{"formula": "rhombohedral Sb2Te3(0001) on cubic CrN(100)", "xc": "ML-r2SCAN+rVV10", "minimum interfacial distance [Å]": 3.0}
{"formula": "Au2Mo", "sg": "C2/m", "xc": "ML-r²SCAN", "Young's modulus (Y) [GPa]": 129}
{"formula": "AlAu4Zn4", "sg": "I4/mmm", "xc": "ML-r²SCAN", "ν": 0.41}
{"formula": "Ge2Os", "sg": "I4/mmm", "case": "point defect V_Os^×", "xc": "ML-r²SCAN", "change in total cell magnetization due to one vacancy [μB]": 0.00}